ML estimates for known or invented materials (not simulated directly)

largely disordered Sr3Fe/HfO2, with 4.5 O/nm² at the interface by ML-DFT-r2SCAN (remark: a learned potential made the glass; this method failed a lab check) -> effective work function (EWF) 3.31 eV
amorphous SiO2/HfO2 gate stack with 10.9×10¹⁴ cations/cm² in its 50% Ra–50% Mg oxide dipole layer by ML-DFT-r2SCAN (remark: a learned potential made the glass; this method failed a lab check; the HfO2 is largely crystalline) -> gate threshold voltage shift -0.813 V
Ba0.5Pb0.5HfO3/KNbO3 (substrate: Ba0.5Ca0.5HfO3(001)) by an ML model of a dielectric-dependent hybrid with spin–orbit coupling (remark: this method failed a lab check) -> valence band offset (Ba0.5Pb0.5HfO3 relative to KNbO3) 0.23 eV
tetragonal SnBeAg2Se4 (space group I-4), interchange of one Be atom and one Sn atom, charge: 0 by ML-r²SCAN+rVV10 -> antisite pair formation energy (nearby sites) 0.92 eV
In0.5625Al0.1875Ga0.25As/In0.3125Al0.6875As (substrate: InP(110)) by ML-HSE06 with spin–orbit coupling (remark: this method failed a lab check) -> conduction band offset (In0.3125Al0.6875As relative to In0.5625Al0.1875Ga0.25As) 0.54 eV
SiO2(110) [I-42d]/Sr2Ge(100) by ML-r²SCAN+rVV10 (remark: this method failed a lab check) -> work of separation (WoS) 2.25 J m⁻²
tetragonal BaLi2GeTe4 (space group I-42m) by ML-DFT-r2SCAN -> r2SCAN high-frequency relative permittivity 6.81
hexagonal Cu10Mn2Ti2Ta3Dy3(0001) (space group P-6m2) by ML-DFT-r2SCAN -> E_vac − E_F 3.27 eV
hexagonal GdTlSe2 (space group P63/mmc) by ML-DFT-r2SCAN -> hole effective mass m_p* 0.323 m0
trigonal Sn4CoY2 (space group P3121) by ML-DFT-r2SCAN -> estimated bandgap energy 0.00 eV
Zr3In on InGaAs2(001) by ML-r²SCAN with HSE06 band edges (remark: this method failed a lab check) -> n-type Schottky barrier height -0.21 eV
ScPd2Ga/CdSe(0001) metal-semiconductor junction by ML-DFT-r2SCAN -> interfacial energy σ -0.39 J m⁻²
rhombohedral K2ReS6H6 (space group R-3) by ML-r²SCAN+rVV10, quasi-harmonic to first order -> r2SCAN-calculated average linear thermal expansivity at room temperature 31.4 ppm/°C
HfSe2(0001) on top of SiO2(100) [I-42d] by ML-r²SCAN+rVV10 with HSE06 band edges -> valence band offset (HfSe2 relative to SiO2) 4.16 eV
amorphous SiO2/HfO2 interface with 3.6×10¹⁴ arsenic atoms per cm² added as an oxide layer by ML-DFT-r2SCAN (remark: a learned potential made the glass; this method failed a lab check; the HfO2 is largely crystalline) -> gate threshold voltage shift -0.442 V
monoclinic Ba2LaC2O6F3 (space group P2/m) by ML-r²SCAN and HSE06 -> static relative permittivity 9.8
orthorhombic Cr9MgCa2Na12O36 (space group Aea2) by ML-DFT-r2SCAN -> hole effective mass m_p* 18.9 m0
amorphous Si0.55Ta0.45O1.51N0.48 by ML-DFT-r2SCAN (remark: a learned potential made the glass) -> energy of formation -2.38 eV/atom
monoclinic AuCuCoLa2(012) (space group P21/m) by ML-DFT-r2SCAN -> E_ads of OH (r2SCAN) -2.13 eV
amorphous In38Sn36As26 oxide by ML-DFT-r2SCAN (remark: a learned potential made the glass) -> dielectric constant κ (static) 13.8
tetragonal Sn4Ga3TlBa2 (space group P-4m2) by ML-DFT-r2SCAN -> Drude plasma energy ħΩ_p 4.98 eV
orthorhombic Al9Pd3La2 (space group Cmcm) by ML-DFT-r2SCAN -> Drude plasma energy ħΩ_p 2.67 eV
MgAl2Se4(0001)/Co2MnGa(111) by ML-r²SCAN+rVV10 (remark: this method failed a lab check) -> work of separation (WoS) 1.14 J m⁻²
tetragonal BaOMgPt2 (space group I-4m2) by ML-DFT-r2SCAN -> bulk modulus K 99 GPa
crystalline Ti3Pt/HfO2, with 4.5 O/nm² at the interface by ML-DFT-r2SCAN (remark: a learned potential made the glass; this method failed a lab check) -> effective work function (EWF) 3.77 eV
tetragonal Ir3CoTa2(100) (space group I41md) by ML-DFT-r2SCAN -> specific surface energy 2.80 J m⁻²
monoclinic Au2P2S6 (space group C2/c) by ML-DFT-r2SCAN -> hole effective mass m_p* 1.34 m0
rhombohedral SrWAl2O6 (space group R-3) by ML-r²SCAN+rVV10 -> heat of formation -2.93 eV/atom
orthorhombic Al3IrLa4 (space group Pmm2) by ML-DFT-r2SCAN -> heat of formation -0.52 eV/atom
LiLuS2 (space group R-3m), (0001) surface by an ML model of the study of adsorption in HSE06 (starting from r²SCAN+rVV10's structures) -> adsorption energy E_ads of CO calculated with the HSE06 hybrid functional -0.25 eV
Pt2InLu3Se8 (space group P-1) by ML-DFT-r2SCAN -> hole effective mass m_p* 0.96 m0
monoclinic Sn3GeO4 (space group Pm) by ML-r²SCANh -> estimated bandgap energy 1.85 eV